At the ML-HSE06 level, Al2MoO5 [P6_3/mmc] shows a predicted energy gap of 1.78 eV.
According to ML-HSE06, K2CsScF6 [Fm-3m] has a predicted energy gap of 8.71 eV.
According to ML-HSE06, YMn3Ga4O12 [Im-3] has a predicted energy gap of 4.41 eV.
At the ML model of an optimally tuned hybrid with spin-orbit coupling level, AgAuO2 [R-3m] shows a predicted energy gap of 1.70 eV.
According to ML-HSE06, AgPbZrNbO6 [R3] has a predicted energy gap of 3.65 eV.
At the ML-HSEsol level, SiGe26Se27 [Fm-3m] shows a predicted energy gap of 0.25 eV.
At the ML-HSE06 level, RbNaTeAs3S5 [Amm2] shows a predicted energy gap of 0.92 eV.
At the ML-HSE06 level, Sc2V5Ag2TeO18 [P-1] shows a predicted energy gap of 1.15 eV.
According to ML-HSE06, Cs2MgSrH6 [P2_1/c] has a predicted energy gap of 3.89 eV.
According to ML-DD-r²SCANH with spin-orbit coupling, Tl2Zn4B2N6O23 [P2_1/c] has a predicted energy gap of 7.09 eV.
According to ML-HSE06, SrP2O6 [C2/c] has a predicted energy gap of 7.52 eV.
According to ML-DD-r²SCANH, Nd3TmO6 [R-3] (remark: 4f levels left out) has a predicted energy gap of 6.61 eV.